Surrogate-model predictions

P4/mmm TiAl(001) on a P63mc CuI(0001)B substrate was studied in ML-predicted r2SCAN+rVV10 (remark: this method failed a lab check: work of separation), where its work of separation W_sep equals 1.91 J/m².

Within ML-predicted r2SCAN+rVV10, Pmc21 AlInN2(100) [wurtzite (11-20)] on a Fm-3m K2Te(110) substrate is found to have a work of separation W_sep of 0.63 J/m².